Approximate values: calculated results with some random noise added.

With the approximate r2SCAN+rVV10 functional, the interfacial work of separation for PbS(100) on a GaO2H(100) substrate works out to about 0.71 J m-2.
The value we adopt for the approximate r2SCAN+rVV10 interfacial work of separation of Ba2PdF6(100) on a PbS(100) substrate is about 0.45 J m-2.
Approximate r2SCAN+rVV10 puts the interfacial work of separation for CuCrO2(11-20) on a BeO(10-10) substrate at 0.61 J m-2.
The value we adopt for the approximate r2SCAN+rVV10 interfacial work of separation of TiAl3(101) on a Mg2Sn(110) substrate (remark: this method failed a lab check: work of separation) is about 2.50 J m-2.
The table lists the approximate r2SCAN+rVV10 interfacial work of separation for Ag2GeO3(011) on a ZnF2(100) substrate as about 0.9 J m-2.
Estimated interfacial work of separation for cubic ZnS(110) on a Sr2Si(100) substrate (approximate r2SCAN+rVV10): about 1.40 J m-2.
As for I4/mcm Nb5Si3(100) on I4/mcm Fe2B(001), the interfacial work of separation with approximate r2SCAN+rVV10 comes out at about 4.76 J m-2.
If you need the interfacial work of separation for Fm-3m ZrC(100) on P4/mmm SrNb4O6(001), approximate r2SCAN+rVV10 gives 1.1 J m-2.
For R-3m Bi2Se3(0001) on I4/mmm SrO2(001), approximate r2SCAN+rVV10 gives the interfacial work of separation as about 0.18 J m-2.
In the approximate r2SCAN+rVV10 description of the Al-terminated 211 MAX-type Nb2AlC(0001)/Ag(001) interface, the interfacial work of separation is about 2.43 J m-2.
The interfacial work of separation that approximate r2SCAN+rVV10 assigns to NaO(10-10) on a cubic C(110) substrate is 1.91 J m-2.
Checked the approximate r2SCAN+rVV10 interfacial work of separation for the berlinite-type GaPO4(01−12)/Ni(001) interface (remark: this method failed a lab check: a work of adhesion's change between two substrates) and got 0.52 J m-2.
Q: What is the approximate r2SCAN+rVV10 interfacial work of separation for Cmc21 Ca3Ti2O7(100) on P63/mmc CuAlO2(10-10)? A: 0.67 J m-2.
At the approximate r2SCAN+rVV10 level, the interfacial work of separation for Ti(10-10) on a trigonal SiO2(01-11) substrate (remark: this method failed a lab check: work of separation) is about 2.93 J m-2.
For reference, the approximate r2SCAN+rVV10 interfacial work of separation for ferroelectric orthorhombic ZrO2(100) on a SnTe(100) substrate is 0.1 J m-2.
[approximate r2SCAN+rVV10] The interfacial work of separation for SrCuAs(10-10) on a PrOCl(001) substrate is about 0.6 J m-2.
We report the approximate r2SCAN+rVV10 interfacial work of separation for CoSi(100) on a Sb2Te(0001) substrate as about 1.40 J m-2.
The approximate r2SCAN+rVV10 data give the interfacial work of separation for InSb(110) on a CdAs2O6(10-11) substrate as about 1.18 J m-2.
